Estimated by a model fitted to DFT

Formula  Theory  Work of separation [J m⁻²]
bcc Li (110)/B2 TbMg (111) interface  ML-r²SCAN+rVV10  1.36
γ′-Cu3Al (021)/orthorhombic Cu3Ge (001) interface  ML-r²SCAN+rVV10  3.11